Within ML-r²SCAN, crystalline Al3V on amorphous HfO2 (remark: a learned potential made the glass; this method failed a lab check) is found to have an effective work function (EWF) of 3.58 eV.
BaCaAg4Si2S8 in No. 16 was studied in ML-r²SCAN, where its electronic dielectric permittivity εel (r2SCAN meta-GGA) equals 5.73.
amorphous Ga0.04Si0.06Te0.3Se0.6 was studied in an ML model of a learned potential, where its density (d) equals 4.58 g/cm3.
Within ML-r2SCAN+rVV10 with HSE06 band edges, the orthorhombic PtSi(100)/cubic K2Se(111) contact (remark: this method failed a lab check) is found to have a barrier height ΦBn of 1.01 eV.